# Properties predicted by machine learning

Calculations on a (110)-oriented CaSi2Ga surface (Amm2, orthorhombic) with ML-r²SCAN yield a surface formation energy of 0.7 J m⁻². With ML-r²SCAN, we obtain for a (114)-oriented BaMn2Bi2 surface (I4/mmm, tetragonal) a surface formation energy of 0.5 J m⁻². With ML-r²SCAN, we obtain for a (116)-oriented LaIrGe surface (I41md, tetragonal) a surface formation energy of 1.2 J m⁻². Calculations on a (0001)-oriented Mg2In3 surface (R-3m, rhombohedral) with ML-r²SCAN yield a surface formation energy of 0.4 J m⁻². With ML-r²SCAN+rVV10, we obtain for the (20-21) surface of LuAgSn (P63mc) a surface formation energy of 1.5 J m⁻². Calculations on the (110) surface of magnesium silicon nitride (MgSiN2) (I-42d, tetragonal) with ML-r²SCAN yield a surface formation energy of 2.3 J m⁻². Calculations on a (011)-oriented Sr6Nb4O15 surface (P-1, triclinic) with ML-r²SCAN yield a surface formation energy of 1.1 J m⁻². Calculations on the (001) surface of AgW2F12 (P-1) with ML-r²SCAN+rVV10 yield a surface formation energy of 0.1 J m⁻². Calculations on a (001)-oriented Sc2NiAl4Ge2 surface (C2/m, monoclinic) with ML-r²SCAN yield a surface formation energy of 1.1 J m⁻². Calculations on the (10-13) surface of Zr2IC (P63/mmc) with ML-r²SCAN yield a surface formation energy of 1.1 J m⁻². With ML-r²SCAN+rVV10, we obtain for the (101) surface of Ca2Ga6B2Pd5 (Immm) a surface formation energy of 1.3 J m⁻². Calculations on the (110) surface of copper gallium disulfide (CuGaS2) (I-42d, tetragonal) with ML-r²SCAN+rVV10 yield a surface formation energy of 0.7 J m⁻². Calculations on a (010)-oriented Rb4La2HoSbF16 surface (P1, triclinic) with ML-PBEsol yield a surface formation energy of 0.3 J m⁻². Calculations on the (11-22) surface of Ge5Sn3 (P63/mcm) with ML-r²SCAN yield a surface formation energy of 0.7 J m⁻². With ML-r²SCAN, we obtain for a (30-1)-oriented ordered KBTe1.5S0.5 surface (C2, monoclinic) a surface formation energy of 0.2 J m⁻². With ML-r²SCAN, we obtain for a (1-10)-oriented Mn16TiGe15O48 surface (P1, triclinic) a surface formation energy of 0.9 J m⁻².